Estimates, from a fitted model

ML-estimated lattice parameter [nm]:
Fe0.97Sb1.99As0.0188P0.0012O4 (P42/mbc): 0.882
V1.66Zn2.34 (P4/mmm): 0.4392
Ti3CO3 (Fd-3m): 0.771
SmCo11V (I4/mmm): 0.923
W8Bi7Ce21C12 (Fm-3m): 1.075
Nd2Si2.5Al0.78O3.5N3.22 (P-42_1m): 0.833
MgSbRh (F-43m): 0.6145
LuSi2Ni2 (I4/mmm): 0.3881
VO0.89N0.11 (Fm-3m): 0.5806
CaCl2O10 (P4_2mc): 0.837
SrIn2N2 (R-3m): 0.3687
Pb3Fe4HoO12 (Pn-3): 0.740
ZnH1.81Cl0.19 (P42/mnm): 0.812
CeGe2V2 (I4/mmm): 0.4064
GePbF6 (R-3): 0.682
Yb2P2Sm (I4/mmm): 0.5097
Ca0.89Zn0.11O (Fm-3m): 0.650
Sb0.75Bi0.25PdSe (P2_13): 0.670
AgIrCu2 (Fm-3m): 0.4248
CuBaO3 (P6_3/mmc): 0.5838
CsZr1.04Mo0.96O6 (Fd-3m): 1.076
SbAsRh5 (Fd-3m): 0.822
BaIn3 (Pm-3m): 0.5094
Cr2NbGe (Pm-3n): 0.5276